Machine-learning estimates, not calculations

According to estimated r²SCAN+rVV10, Pm-3m ErMg(110) on Pbcn W2C(010) has an ideal work of separation of 3.97 J/m².

At the estimated r²SCAN+rVV10 level, R-3m Bi(01-12) on C2/m Nb2Se(100) shows an ideal work of separation of 1.22 J/m².